As₂P (space group P2₁/c), temperature: 300 | ML-r²SCAN+rVV10 | isotopically pure average lattice thermal conductivity at 300 K (r2SCAN, BTE) 8 W/mK
Rh₅Ho₃O₁₂ (space group Ia-3d), at T = 300 K | ML-r2SCAN | phonon thermal conductivity of the isotopically pure crystal 5 W/mK
Al₃Be₆Ge₂N₉ (space group R-3), at T = 300 K | ML-r2SCAN | phonon thermal conductivity of the isotopically pure crystal 26 W/mK
BeZnO₂ (space group P3₁21) | ML-r2SCAN | isotopically pure average lattice thermal conductivity at 300 K (r2SCAN, BTE) 15 W/mK
CaP₂ (space group Pc) | ML-r²SCAN+rVV10 | isotopically pure average lattice thermal conductivity at 300 K (r2SCAN, BTE) 1.8 W/mK
Cd6SeS5 (space group C2/m), at 300 K | ML-r2SCAN | phonon thermal conductivity of the isotopically pure crystal 2.1 W/mK
TaLaN₂S (space group P4mm), temperature: 300 | ML-r2SCAN | isotopically pure average lattice thermal conductivity at 300 K (r2SCAN, BTE) 12 W/mK
ZnErCsTe₃ (space group Cmcm), at T = 300 K | ML-r²SCAN+rVV10 | phonon thermal conductivity of the isotopically pure crystal 1.2 W/mK
KCdMg₂B₂O₆F (space group P-31c), at T = 300 K | ML-r2SCAN | phonon thermal conductivity of the isotopically pure crystal 4 W/mK
Rb2MgCd9H42Ir6Ru (space group P-3m1), at 300 K | ML-r2SCAN | phonon thermal conductivity of the isotopically pure crystal 1.6 W/mK
Bi2O2ICl (space group P4mm), at 300 K | ML-r2SCAN | phonon thermal conductivity of the isotopically pure crystal 2.4 W/mK
Cu2MnTe2 (space group R-3m), at 300 K | ML-r²SCAN+rVV10 | phonon thermal conductivity of the isotopically pure crystal 1.4 W/mK
Cd₂MgS₃ (space group Imm2), temperature: 300 | ML-r²SCAN+rVV10 | isotopically pure average lattice thermal conductivity at 300 K (r2SCAN, BTE) 9 W/mK
Ni₃Y₂LaTe₃S₃ (space group Pna2₁), at T = 300 K | ML-r2SCAN | phonon thermal conductivity of the isotopically pure crystal 0.9 W/mK
ordered Cd₀.₇₅Hg₀.₂₅Se (space group I4₁/a), at T = 300 K | ML-r²SCAN+rVV10 | phonon thermal conductivity of the isotopically pure crystal 0.7 W/mK
Ba3MoN4 (space group C2/c) | ML-r2SCAN | isotopically pure average lattice thermal conductivity at 300 K (r2SCAN, BTE) 1.1 W/mK
Al₆Mn₃TiO₁₄ (space group I-42m), at T = 300 K | ML-r²SCAN+U | phonon thermal conductivity of the isotopically pure crystal 12 W/mK
PdCrTeO₆ (space group P-31c), at T = 300 K | ML-r²SCAN+U | phonon thermal conductivity of the isotopically pure crystal 23 W/mK
ordered KAl₀.₄Ga₀.₆P₂ (space group Ama2) | ML-r2SCAN | isotopically pure average lattice thermal conductivity at 300 K (r2SCAN, BTE) 1.1 W/mK
AlGaMnTe₃Se (space group P2), at T = 300 K | ML-r²SCAN+rVV10 | phonon thermal conductivity of the isotopically pure crystal 5 W/mK
ZnPbF₆ (space group R-3), at T = 300 K | ML-r2SCAN | phonon thermal conductivity of the isotopically pure crystal 4 W/mK
C₃₃H₂₄N₄ (space group P1) | ML-r²SCAN+rVV10 | isotopically pure average lattice thermal conductivity at 300 K (r2SCAN, BTE) 1.6 W/mK
ZnLaRbSe₃ (space group Cmcm), at T = 300 K | ML-r²SCAN+rVV10 | phonon thermal conductivity of the isotopically pure crystal 1.1 W/mK
Rb₂CO₃ (rubidium carbonate) (space group Pnma), at T = 300 K | ML-r²SCAN+U | phonon thermal conductivity of the isotopically pure crystal 0.8 W/mK